Machine-learning estimates, not calculations

We ran ML-estimated DFT-HSE06 on C on O's site next to a vacancy of Ga in β-Ga2O3 [C2/m] (remark: shallow levels aren't counted) and found that its transition level above valence band (+3/+1) is 2.51 eV.
We ran ML-predicted DFT-HSE06 on Mg on Ti's site next to interstitial vanadium (V, which isn't a vacancy) in rutile TiO2 [P42/mnm] (remark: shallow levels aren't counted) and found that its transition level above valence band (+1/0) is 2.08 eV.